Estimates, from a fitted model

ML-estimated band gap [eV]
HfCs4S4: 3.5
CeFe4P11.9As0.1: 0.12
FeVTe2O8 [#14]: 2.0
Cu2.91Sc0.09O4: 1.0
Hg3As0.85P0.15Se4Br [#186]: 2.1
P0.86Sn0.14: 0.9
Li0.2Na1.8GeO3 [#15]: 4.8
AgSmBaS3: 2.5